Estimates, from a fitted model

Table. ML-estimated atomic volume [Å³].
CuGe₄O₁₂Pr₂: 13.7
Cs₁₂Nb₂Hg₃Se₆O₁₉: 23
Ca4CdIr: 29
RbNiO: 21
Cs₃ErSe₃O₁₂: 19.1
PH₃AuCl (space group Pnma, #62): 15.1
Ba5NbN5 (space group Cm): 22
AsSCl₃ (space group Pnma, #62): 28
MnCdH₄N₄O₁₀: 11.6
Gd₁.₈₈Y₀.₁₂SeS₂: 24
Tb2Mn3Cu9Sb7 (space group P-6): 18.5
Y₃InGe: 26
DyWN₂: 12.1
Na₂Ge₂Pb₂O₇ (space group P3̄, #147): 15.7
Ba₃Yb₂O₅I₂: 22
TmCoGe3Sb2O12: 13.6